Calculated results with some random noise added

m-HfO₂, interstitial F paired with a Ca-for-Hf substitution (Fᵢ–Ca(Hf)); approximate HSE06 (remark: Ca_Hf–F_i can rearrange into a lower defect; F_i can rearrange into a lower defect); pairing energy (positive = bound) for Fermi energy at the conduction band edge: 0.29 eV